# Output of a DFT surrogate for known or invented materials

With ML-r2SCAN+D3, we obtain for a-Ga7As21Sb47Te25 (remark: a learned potential made the glass) a ΔEf of -0.01 eV atom⁻¹.
With ML-r2SCAN, we obtain for the (11-20) surface of Ti-Hf-Tc compound TiHfTc (#156) a workfunction of 4.33 eV.
Calculations on the (001) surface of yttrium iridium oxide (YIr2O6) (#12) with ML-r2SCAN yield a surface energy γ of 1.20 J m⁻².
With ML-r2SCAN with HSE06's shift, we obtain for a-(In2O3)0.283(SnO2)0.4(WO3)0.221(Y2O3)0.097 (remark: a learned potential made the glass; this method failed a lab check) an estimated Tauc gap of 3.43 eV.
Calculations on strontium arsenide (SrAs4) (#92) with ML-r2SCAN+rVV10 yield a conduction-band effective mass of 0.96 mₑ.
With ML-r2SCAN with hybrid band edges, we obtain for the Zr0.7Er0.3O1.85–GaN interface (remark: a learned potential made the glass; this method failed a lab check; 4f levels left out) a ΔEc (Zr0.7Er0.3O1.85 relative to GaN) of 1.41 eV.
With ML-r2SCAN+rVV10, we obtain for amorphous Co81Si10La9 oxide (remark: a learned potential made the glass) an energy of formation of -2.03 eV atom⁻¹.
With ML-r2SCAN+rVV10, we obtain for Zn3BeS4 (P2/c) a formation energy per atom of -0.96 eV atom⁻¹.
With ML-r2SCAN, we obtain for the AuGa2/AlGaAs2(110) interface a γ_int of 0.77 J m⁻².
Calculations on PdCrAl2La3Se3S7 (#2) with ML-r2SCAN yield an orientation-averaged linear expansion coefficient α(300 K) of 11.1 ×10⁻⁶ K⁻¹.
With ML-r2SCAN with HSE06 band edges, we obtain for a N self-interstitial in B3N3H2 (#59) (under the most favorable growth conditions for the defect) (remark: further charges may be stable) a defect formation energy E^f for a mid-gap Fermi level of 4.19 eV.
Calculations on manganese ruthenium selenide (Mn2RuSe4) (#12) with ML-r2SCAN yield a ρ(300 K) of 138 μΩ·cm.
Calculations on Sn on Ge's site in GeTe (R3m) with ML-r2SCAN+rVV10 with HSE06 band edges (remark: further charges may be stable) yield a (0/-) level relative to the valence band maximum of 0.46 eV.
With an ML model of a learned potential, we obtain for a-(Al2O3)0.336(MgO)0.514(La2O3)0.093(SiO2)0.057 a dens. of 3.51 g/cm³.
With ML-HSE06+SOC, we obtain for AlAs0.75Sb0.25/GaAs on GaAs(110) (remark: this method failed a lab check) a ΔEv (AlAs0.75Sb0.25 relative to GaAs) of -0.05 eV.
Calculations on a neutral Ir vacancy in SrIrO3 (Cmcm) (Ir-rich) with ML-r2SCAN yield a formation energy of 1.95 eV.
With ML-r2SCAN, we obtain for the La-Pt-Zn compound La2Pt4Zn5 (#69) a modulus of rigidity (G) of 41.4 GPa.
Calculations on a-(B2O3)0.75(Al2O3)0.25 with ML-r2SCAN with HSE06's shift (remark: a learned potential made the glass; this method failed a lab check) yield an estimated Tauc gap of 7.35 eV.
With ML-r2SCAN, we obtain for a (10-1)-oriented BiCdAs2Cl5 surface (#12) (from the bulk band edges) a valence band maximum below the vacuum level of 6.03 eV.
Calculations on amorphous Dy0.7Ga0.3O1.5 on Ge with ML-r2SCAN with hybrid band edges (remark: a learned potential made the glass; this method failed a lab check; 4f levels left out) yield a ΔEc (Dy0.7Ga0.3O1.5 relative to Ge) of 2.12 eV.
Calculations on AcLaNa2O2N2H2 (#12) (temperature: 300) with ML-r2SCAN yield a lattice contribution to the thermal conductivity at 300 K (directional average, single isotope per element, r2SCAN + BTE) of 3.10 W/m·K.
With ML-r2SCAN, we obtain for the (10-11) surface of Ho-Cd compound HoCd2 (#191) a surface energy γ of 0.98 J m⁻².
With ML-r2SCAN+rVV10 with HSE06 band edges, we obtain for CaCrO4(101) with a LiGa(110) overlayer (remark: this method failed a lab check) a barrier height ΦBn of 0.26 eV.
Calculations on the (001) surface of LaCu4Al (Cmmm) with ML-r2SCAN yield a workfunction of 3.71 eV.
Calculations on CoSi(110) deposited on SiC(100) [F-43m] with ML-r2SCAN+rVV10 (remark: this method failed a lab check) yield an ideal work of separation of 4.25 J m⁻².
Calculations on amorphous B64Hf36 oxynitride with 34% N with ML-r2SCAN+rVV10 (remark: a learned potential made the glass) yield an energy of formation of -2.32 eV atom⁻¹.
Calculations on PbS(100) deposited on TiN(100) with ML-r2SCAN+rVV10 (remark: this method failed a lab check) yield an ideal work of separation of 0.83 J m⁻².
With ML-r2SCAN, we obtain for the Sc-Pt-Au-Pd compound Sc4PtAu2Pd (#166) a compression modulus of 124 GPa.
Calculations on the Ag-Mg-Ga compound Ag4MgGa (#123) with ML-r2SCAN yield an ωp of 7.64 eV.
With ML-r2SCAN+rVV10, we obtain for perovskite CaSnO3(010) deposited on ZrOS(110) (remark: this method failed a lab check) an ideal work of separation of 1.69 J m⁻².
Calculations on Li(110) deposited on NaNO3(10-14), lattice match 2 with ML-r2SCAN+rVV10 (remark: this method failed a lab check) yield an ideal work of separation of 3.01 J m⁻².
With ML-HSE06, we obtain for a-(P2O5)0.61(SiO2)0.305(Sc2O3)0.085 (remark: a learned potential made the glass) an estimated band gap Eg including band-tail states of 5.79 eV.